Within ML-r²SCAN+rVV10, fcc Al(110) grown on zircon-type CaCrO$_4$(101) is found to have an interface dipole Δ of 0.7 eV.
C2/c Bi2Se3O10(100) on Fm-3m SrSe(100) was studied in ML-r²SCAN+rVV10, where its interface dipole Δ equals 1.5 eV.
Within ML-r²SCAN+rVV10, P6222 CrSi2(10-10) on R3m SnTe(11-20) is found to have an interface dipole Δ of -0.7 eV.
perovskite LaLuO$_3$(100) grown on orthorhombic Cs$_2$P$_3$(001) was studied in ML-r²SCAN+rVV10, where its interface dipole Δ equals 1.2 eV.
Fm-3m CaF2(110) on I41/a SrAu2O4(100) was studied in ML-r²SCAN+rVV10, where its interface dipole Δ equals -1.4 eV.
Within ML-r²SCAN+rVV10, tetragonal CuGaS$_2$(110) grown on monoclinic NdCuS$_2$(001) is found to have an interface dipole Δ of 0.5 eV.
tetragonal W$_5$Si$_3$(110) grown on orthorhombic CoAsS(010) was studied in ML-r²SCAN+rVV10, where its interface dipole Δ equals -0.3 eV.
fcc Ag(100) grown on cubic Sr$_2$MgWO$_6$(110) was studied in ML-r²SCAN+rVV10, where its interface dipole Δ equals 0.5 eV.
Within ML-r²SCAN+rVV10, monoclinic La$_2$Si$_2$O$_7$(011) grown on cubic GaSb(110) is found to have an interface dipole Δ of -2.1 eV.
rhombohedral Sb(0001) grown on zircon-type CaCrO$_4$(110), fit 2 was studied in ML-r²SCAN+rVV10, where its interface dipole Δ equals -1.0 eV.
cubic BaF$_2$(110) grown on cubic GaP(110) was studied in ML-r²SCAN+rVV10, where its interface dipole Δ equals -2.6 eV.
Within ML-r²SCAN+rVV10, trigonal MgO$_2$H$_2$(0001) grown on monoclinic La$_2$Si$_2$O$_7$(011) is found to have an interface dipole Δ of -0.6 eV.